Throughout this document, values are a machine-learned model's estimates of what the named functional would produce, not calculations or measurements. Some random noise has been added.

Applied to the As–Nb complex (As(Si)–Nb(i)) in elemental silicon (Si), ML-estimated HSE06 gives the E_bind (neutral pair from neutral constituents, energy cost of separating the pair) as about 0.71 eV.
ML-estimated HSE06 | the Cu_i defect added to the dopant-decorated vacancy Mg2V in diamond-cubic Ge (Fd-3m) | trapping energy (energy released when the neutral cluster binds one more neutral interstitial) | about 1.8 eV
Using ML-estimated HSE06, we find that the binding energy (positive if they attract) (between neutral defects) for Sc on Ge's site next to interstitial Fe in zinc-blende SiGe (F-43m, an ordered alloy) is about 1.9 eV.
This section concerns the Na-F pair (Na(Ge)–F(Ge)) in diamond-cubic Ge, whose binding energy (neutral pair from neutral constituents, energy cost of separating the pair) in ML-estimated HSE06 is 3.1 eV.
The ML-estimated HSE06 binding energy (positive if they attract) (between neutral defects) for a pair made of a substitutional Bi impurity at the Si site and a substitutional Mg impurity at the Si site in zinc-blende Si0.5Ge0.5 (ordered alloy structure) is 0.8 eV.
System: the Cu-Nb pair ($\mathrm{Cu_{Si}}$–$\mathrm{Nb_{i}}$) in zinc-blende Si$_{0.5}$Ge$_{0.5}$ (F$\bar{4}$3m, an ordered alloy); functional: ML-estimated HSE06; binding energy of the complex (positive = bound) for neutral defects: 2.3 eV.
Next is a monovacancy with two C and two As substituted in its first shell in diamond-cubic Ge (Fd-3m), where ML-estimated HSE06 puts the total association energy (energy released when the vacancy and all dopants come together, all species neutral) at about 3.6 eV.
The predicted binding energy (positive if they attract) (between neutral defects) for the Zn-Zn pair (Zn_Si–Zn_Si) in zinc blende Si0.5Ge0.5 (an ordered alloy), using ML-estimated HSE06, is 0.46 eV.
System: Fe on Si's site next to interstitial vanadium in diamond cubic Si (Fd-3m); functional: ML-estimated HSE06; E_bind (neutral defects, energy cost of separating the pair): 2.7 eV.
Estimated interstitial trapping energy (energy before capture minus energy after, neutral charge states throughout) for one fluorine atom in an interstitial position bound to the vacancy-dopant cluster Mg4V in α-Ge (ML-estimated HSE06): about 5.0 eV.
In the case of the complex formed when interstitial platinum joins the vacancy-centred Bi3V cluster in diamond cubic Si (Fd-3m), the interstitial trapping energy (energy before capture minus energy after, neutral charge states throughout) from ML-estimated HSE06 is 1.1 eV.
System: a hafnium interstitial adjacent to a vanadium interstitial in elemental silicon-I; functional: ML-estimated HSE06; binding energy (positive if they attract) (between neutral defects): 1.2 eV.
